At the ML-HSE06 level, substitutional Ga on the Si site (Ga(Si)) in Ag2 Hg1 S4 Si1 (Pmn21) (remark: further charges may be stable) shows a transition level above valence band (0/-1) of 0.11 eV.
According to ML-r2SCAN with HSE06 band edges, a Cs-on-Y antisite (Cs(Y)) in Cs3 Te3 Y1 (C2/m) (remark: further charges may be stable) has a transition level above valence band (0/-1) of 1.06 eV.
According to ML-r2SCAN with HSE06 band edges, the O vacancy (V(O)) in C8H12MnN10O2 (Cc) (remark: further charges may be stable) has a transition level above valence band (0/-1) of 3.12 eV.
According to ML-r2SCAN with HSE06 band edges, substitutional Ti on the Hf site (Ti(Hf)) in hafnium disulfide (HfS2) (Pca21) (remark: further charges may be stable) has a transition level above valence band (0/-1) of 1.58 eV.
At the ML-r2SCAN with HSE06 band edges level, substitutional Ir on the Si site (Ir(Si)) in As1 Cd2 P3 Si2 (C2) (remark: further charges may be stable) shows a transition level above valence band (0/-1) of 1.25 eV.
At the ML-HSE06 level, Pb on Se's site in PbSe (Fm-3m) (remark: further charges may be stable) shows a transition level above valence band (0/-1) of 0.46 eV.
At the ML-HSE06 level, substitutional Cl on the O site (Cl(O)) in post-aragonite barium carbonate (remark: further charges may be stable) shows a transition level above valence band (0/-1) of 3.83 eV.
According to ML-HSE06, the Sr vacancy (V(Sr)) in Ge1 O1 Sr3 (Imma) (remark: further charges may be stable) has a transition level above valence band (0/-1) of 0.00 eV.
At the ML-r2SCAN with HSE06 band edges level, substitutional P on the O site (P(O)) in Mg1 O2 Zn1 (P3m1) (remark: further charges may be stable) shows a transition level above valence band (0/-1) of 2.38 eV.
According to ML-HSE06, substitutional Si on the P site (Si(P)) in zinc diphosphide (ZnP2) (P43212) (remark: further charges may be stable) has a transition level above valence band (0/-1) of 0.81 eV.
According to ML-r2SCAN with HSE06 band edges, substitutional Zn on the Ga site (Zn(Ga)) in gallium tantalate (GaTaO4) (P2/c) (remark: further charges may be stable) has a transition level above valence band (0/-1) of 1.10 eV.
According to ML-HSE06, substitutional La on the Zr site (La(Zr)) in zircon-type ZrSiO4 (remark: further charges may be stable) has a transition level above valence band (0/-1) of 0.39 eV.
At the ML-DD-RSH-CAM level, interstitial F in TiF4 (Fdd2) (remark: further charges may be stable) shows a transition level above valence band (0/-1) of 5.30 eV.
According to ML-r2SCAN+rVV10 with HSE06 band edges, substitutional N on the S site (N(S)) in Ag2 Cd1 S3 Se1 Si1 (P1) (remark: further charges may be stable) has a transition level above valence band (0/-1) of 0.52 eV.
At the ML-r2SCAN with HSE06 band edges level, substitutional Li on the Mg site (Li(Mg)) in magnesium sulfate (MgSO4) (Cmcm) (remark: further charges may be stable) shows a transition level above valence band (0/-1) of 1.80 eV.
At the ML-r2SCAN with HSE06 band edges level, Se vacancy in BaY2SnSe6 (Pnnm) (remark: further charges may be stable) shows a transition level above valence band (0/-1) of 1.08 eV.
At the ML-r2SCAN with HSE06 band edges level, substitutional Ga on the Si site (Ga(Si)) in osmium sesquisilicide (Os2Si3) (Pbcn) (remark: further charges may be stable) shows a transition level above valence band (0/-1) of 0.00 eV.
At the ML-r2SCAN+rVV10 with HSE06 band edges level, substitutional Mg on the Al site (Mg(Al)) in Al1 Cd1 S1 Sb1 (R3m) (remark: further charges may be stable) shows a transition level above valence band (0/-1) of 0.08 eV.
According to ML-r2SCAN with HSE06 band edges, P vacancy in HgP6ON10 (C2/m) (remark: further charges may be stable) has a transition level above valence band (0/-1) of 1.96 eV.
At the ML-r2SCAN with HSE06 band edges level, Ti on Ta's site in CuTaBr7 (Pa-3) (remark: further charges may be stable) shows a transition level above valence band (0/-1) of 0.75 eV.
At the ML-HSE06 level, the Se vacancy (V(Se)) in Al3 Cu3 Hg6 Se17 Ti2 (P1) (remark: further charges may be stable) shows a transition level above valence band (0/-1) of 1.00 eV.
According to ML-HSE06, Br on Se's site in Mg3SeS2 (Immm) (remark: further charges may be stable) has a transition level above valence band (0/-1) of 3.44 eV.
According to ML-r2SCAN+rVV10 with HSE06 band edges, substitutional N on the O site (N(O)) in ruthenium tetracarbonyl (RuC4O4) (Ibam) (remark: further charges may be stable) has a transition level above valence band (0/-1) of 0.93 eV.
At the ML-r2SCAN+rVV10 with HSE06 band edges level, Pd on Ga's site in CuGaTeSe (Cc) (remark: further charges may be stable) shows a transition level above valence band (0/-1) of 0.41 eV.
According to ML-HSE06, substitutional W on the Sb site (W(Sb)) in Ag1 Ge1 O5 Sb1 (C2/c) (remark: further charges may be stable) has a transition level above valence band (0/-1) of 2.51 eV.
According to ML-r2SCAN+rVV10 with HSE06 band edges, substitutional Ta on the W site (Ta(W)) in tungsten sulfoselenide (WSeS) (P-6m2) (remark: further charges may be stable) has a transition level above valence band (0/-1) of 0.08 eV.
According to ML-DD-RSH-CAM, the F vacancy (V(F)) in scandium fluoride (ScF3) (P4/nmm) (remark: further charges may be stable) has a transition level above valence band (0/-1) of 9.34 eV.
According to ML-r2SCAN with HSE06 band edges, Mg on Rh's site in Mg4RhO(BO3)3 (Cm) (remark: further charges may be stable) has a transition level above valence band (0/-1) of 1.42 eV.
At the ML-r2SCAN+rVV10 with HSE06 band edges level, I on Se's site in Rb2Pd3Se4 (Fddd) (remark: further charges may be stable) shows a transition level above valence band (0/-1) of 1.51 eV.
At the ML-r2SCAN with HSE06 band edges level, substitutional Ti on the Sr site (Ti(Sr)) in strontium metasilicate (SrSiO3) (Pm-3m) (remark: further charges may be stable) shows a transition level above valence band (0/-1) of 4.95 eV.
At the ML-HSE06 level, substitutional Ga on the Ti site (Ga(Ti)) in AgTiO3·H2O (Pnma) (remark: further charges may be stable) shows a transition level above valence band (0/-1) of 0.72 eV.
At the ML-r2SCAN with HSE06 band edges level, substitutional Li on the Zn site (Li(Zn)) in Mg2 S2 Se1 Zn1 (Cmc21) (remark: further charges may be stable) shows a transition level above valence band (0/-1) of 1.04 eV.